Within ML-r2SCAN+rVV10, Al3Sn5Ge5P3 in Cm (at 300 K) is found to have an isotope-pure lattice thermal conductivity (LTC) of 20.5 W/(m K).
Ag16Ge8Te21S3 in P-1 (temperature: 300 K) was studied in ML-r2SCAN meta-GGA, where its isotope-pure lattice thermal conductivity (LTC) equals 0.319 W/(m K).
Within ML-r2SCAN meta-GGA, CaHo4Si3O13 in P63 is found to have a Tr(κL)/3 of the isotopically pure material at 300 K (BTE, r2SCAN functional) of 1.63 W/(m K).
Sr8TaFeCoSbO16 in Iba2 (temperature: 300 K) was studied in ML-r2SCAN+U, where its isotope-pure lattice thermal conductivity (LTC) equals 1.71 W/(m K).